Predictions of a model fitted to DFT for real and hypothetical materials (not simulated directly).

Task: estimate the ML-r2SCAN+rVV10 result for PrSmS$_3$ (Pnma, No. 62).
Answer: bulk modulus 80 GPa

Q: What does ML-DFT-r2SCAN give for Y3Ir on amorphous HfSiO4 (remark: a learned potential made the glass)?
A: The unrelaxed work of separation is 2.67 J/m².

Task: estimate the ML-r2SCAN+rVV10 result for Mo$_2$SiS$_6$ (Aem2, No. 39).
Answer: formation energy -0.85 eV/atom

Q: What does ML-r2SCAN+rVV10 give for La4SiGeO2 (R-3m)?
A: The plasma frequency is 1.65 eV.

Q: What does ML-DFT-r2SCAN give for Gd4O2NH5 (F-43m)?
A: The bulk modulus is 99 GPa.

Task: estimate the ML-DFT-r2SCAN result for Li2MgSiO4 (Pc) (at 300 K).
Answer: isotopically pure lattice thermal conductivity 15.7 W/(m K)

Q: What does ML-DFT-r2SCAN give for the (120) surface of Ca8PoTi7O24 (I4/m)?
A: The surface energy is 1.16 J/m2.

Q: What does ML-DFT-r2SCAN give for a (10$\bar{1}$4)-oriented surface of KCe$_3$Te$_4$ (R$\bar{3}$m, No. 166)?
A: The work function is 2.94 eV.

Task: estimate the ML-DFT-r2SCAN result for melt-quenched amorphous 48.6WO$_3$-19.6Al$_2$O$_3$-15.5In$_2$O$_3$-16.2GeO$_2$ (mol%) (remark: a learned potential made the glass).
Answer: static dielectric constant 9.8

Task: estimate the ML-r2SCAN+U result for Mg$_2$Zn$_2$NiO$_5$ (R$\bar{3}$m, No. 166).
Answer: electron effective mass 0.34 m_e

Q: What does ML-r2SCAN+rVV10 with HSE06 band edges give for the cubic PbTiO$_3$ (110)/tetragonal MgF$_2$ (110) heterojunction?
A: The valence offset (film less substrate) is 3.80 eV.

Q: What does ML-DFT-HSE06 give for Lu$_2$Al$_2$As$_2$O$_{11}$ (Cmm2, No. 35)?
A: The electronic permittivity is 3.59.

Q: What does ML-DFT-PBEsol give for Pd4Pt3Sn (P4/mmm)?
A: The resistivity at 300 K is 16.8 μΩ cm.

Task: estimate the ML-DFT-r2SCAN result for Zn$_2$Ga$_2$Se$_3$S (C2, No. 5) (remark: without LO-TO splitting).
Answer: highest zone-center phonon 316 cm-1

Q: What does ML-DFT-r2SCAN give for Zr$_5$AlPb$_3$ (P6$_3$/mcm, No. 193)?
A: The resistivity at 300 K is 69 μΩ cm.

Q: What does ML-r2SCAN+rVV10 give for InGa2AsSe5S2 (R-3c) (at 300 K)?
A: The isotopically pure lattice thermal conductivity is 1.28 W/(m K).